These calculated values have been blurred a little, so none is exact

When the Ta_Hf-Al_Hf complex in monoclinic hafnium oxide is calculated with approximate HSE, the binding energy (positive if they attract) (Fermi level at mid-gap) is 0.79 eV.